Output of a DFT surrogate (not calculations).

- Y3Mo2 (space group R-3c): ML-r²SCAN average sound speed v_avg 2.51 km/s
- Ag3SnSb3S8 (space group R-3m): ML-r²SCAN average sound speed v_avg 2.35 km/s
- Zr5CoSb3 (space group P6_3/mcm): ML-r²SCAN average sound speed v_avg 3.28 km/s
- ErGe2Pd6CO2 (space group P-4m2): ML-r²SCAN average sound speed v_avg 2.23 km/s
- BaLa3Ti2Ge6Ir8 (space group P4mm): ML-r²SCAN average sound speed v_avg 2.58 km/s
- SrCa3Be4S8 (space group I-42d): ML-r²SCAN average sound speed v_avg 3.97 km/s
- Ca2GaSi (space group P2_1/m): ML-r²SCAN average sound speed v_avg 3.95 km/s
- C7H14ClNO6 (space group P-1): ML-r2SCAN+rVV10 average sound speed v_avg 2.32 km/s
- Ti24Fe5Co4Ru15 (space group P4/mmm): ML-r²SCAN average sound speed v_avg 4.11 km/s
- LaYZnCu (space group Amm2): ML-r²SCAN average sound speed v_avg 1.85 km/s
- SrAg2TaPt4 (space group I222): ML-r²SCAN average sound speed v_avg 1.97 km/s
- CaSi4C4 (space group R-3m): ML-r²SCAN average sound speed v_avg 7.23 km/s